Machine-learning estimates for known or invented materials:

compound	symmetry	functional	K/μ
In₄AgZn	Cmcm, #63	ML-DFT-r2SCAN	4.01